Task: estimate the ML-r2SCAN+rVV10 with HSE06 band edges result for CuAu(101) on MgF2(110) (rutile structure).
Answer: ΦBn 3.19 eV

Q: What does an ML model of the study of a defect (r2SCAN+rVV10, against HSE06's band edges, with one trapped carrier's self-interaction removed) give for substitutional arsenic on the phosphorus site (AsP) in monoclinic SnGeP4N8 [Pc, #7] (remark: further charges may be stable)?
A: The ΔHf of the defect at EF = E_VBM + Eg/2 in its most favorable growth limit is 1.15 eV.

Q: What does ML-r2SCAN+rVV10 give for amorphous In50Zr24Ga22Sn4 oxide (remark: a learned potential made the glass)?
A: The formation energy per atom is -2.31 eV per atom.

Task: estimate the ML-r2SCAN+rVV10 with HSE06 band edges result for P63mc AlN(0001)A on Pmn21 Ag3PSe4(010).
Answer: barrier height for holes going from AlN to Ag3PSe4 -2.14 eV

Q: What does ML-r2SCAN and r2SCAN+rVV10 give for monoclinic Y4As2Se3 [Cc, #9]?
A: The electronic dielectric constant is 9.1.

Q: What does ML-r2SCAN+rVV10 give for CaAg(010) [Cmcm] on a Ca2Ta2O7(110) [Fd-3m] substrate (remark: this method failed a lab check)?
A: The work of separation is 1.12 J/m^2.

Q: What does an ML model of a learned potential give for a-Te38Ge29Se27Ga6?
A: The ρ is 4.92 g/cm³.

Task: estimate the ML-HSE06 result for monoclinic Cs6InCoMo4O19 [C2/m, #12].
Answer: estimated band-gap energy 2.86 eV

Task: estimate the ML-r2SCAN+rVV10 result for SrCaZnGeSiO7 [P21].
Answer: incompressibility 95 GPa

Task: estimate the ML-r2SCAN+rVV10 result for Ge2MoS7 [C2/m].
Answer: mean κ_lat at 300 K with no phonon–isotope scattering (r2SCAN phonon BTE) 3.5 W/mK

Q: What does ML-r2SCAN on a learned potential's paths give for gallium vacancy diffusion in orthorhombic BaPdGa3 [Cmcm, #63] (path: the easiest)?
A: The Em is 0.82 eV.

Task: estimate the ML model of the study of adsorption in HSE06 (starting from r2SCAN+rVV10's structures) result for the (100) surface of LiSc4Pt3 [I4/mmm].
Answer: sulfur adsorption energy calculated with the HSE06 hybrid functional -3.42 eV